ML estimates for real and hypothetical materials (not first-principles results)

Task: estimate the ML-r2SCAN with HSE06's shift result for 63.7SiO₂–19.7P₂O₅–7.6Y₂O₃–8.9BaO glass (mol%) (remark: a learned potential made the glass; this method failed a lab check).
Answer: estimated Tauc gap 7.00 eV

Task: estimate the ML-r2SCAN with HSE06's shift result for amorphous Si69La31 oxynitride with 64% N (remark: a learned potential made the glass; this method failed a lab check).
Answer: estimated Tauc gap 4.14 eV

Q: What does ML-r2SCAN with HSE06's shift give for Si₀.₅₃Al₀.₄Ba₀.₀₇O₁.₅₇₉N₀.₁₀₁ glass (remark: a learned potential made the glass; this method failed a lab check)?
A: The estimated Tauc gap is 6.12 eV.

Task: estimate the ML-r2SCAN with HSE06's shift result for amorphous Al56La44 oxide (remark: a learned potential made the glass; this method failed a lab check).
Answer: estimated Tauc gap 5.76 eV

Task: estimate the ML-r2SCAN with HSE06's shift result for Si₀.₇₂Zr₀.₁₅Sn₀.₁₃O₀.₈N₀.₈ glass (remark: a learned potential made the glass; this method failed a lab check).
Answer: estimated Tauc gap 3.57 eV

Task: estimate the ML-r2SCAN with HSE06's shift result for 41.8Y₂O₃–58.2MgO glass (mol%) (remark: a learned potential made the glass; this method failed a lab check).
Answer: estimated Tauc gap 4.99 eV

Task: estimate the ML-r2SCAN with HSE06's shift result for Ge₂₃Ag₁₃Se₄₅S₁₉ glass (remark: a learned potential made the glass; this method failed a lab check).
Answer: estimated Tauc gap 1.31 eV

Task: estimate the ML-r2SCAN with HSE06's shift result for 76TiO₂–24GeO₂ glass (mol%) (remark: a learned potential made the glass; this method failed a lab check).
Answer: estimated Tauc gap 4.15 eV